Estimates, from a fitted model

Columns: ML-estimated volume per atom [Å³/atom]; ML-estimated modulus of compression [GPa]; ML-estimated enthalpy of formation from the elements [eV/atom]
CsH2N3O5F2 (P21/c) 14.0 13.2 -0.73
MnBiRh 20 95 -0.23
RbTaPtS₂ (Cmc2₁) 23 49.1 -1.06
Hf2CoH5 8.1 134 -0.43
BSn₂ 19.1 78 0.01
As₄Pb₈Br₅.₂O₁₁Cl₀.₈ 21 35.6 -1.25
CsLiCaP₂O₇ (P2₁/c) 14.6 43.5 -2.86
Rh₂Lu₃Ge₃ 18.8 121 -0.99
Li6CuO4 8.8 81 -1.86
YbSi₂S₂ 20 64 -1.11
K2SeS3 29 15.2 -0.83
Ni₂SbYb 16.3 123 -0.64
Na₃Er₀.₈Y₀.₂Cl₆ 25 20.7 -2.32
ErZnSn 23 69 -0.59
RbMg₂Ta₂C₄Br₂O₂₄ 16.2 30.2 -1.49
LaV₂In 21 77 -0.17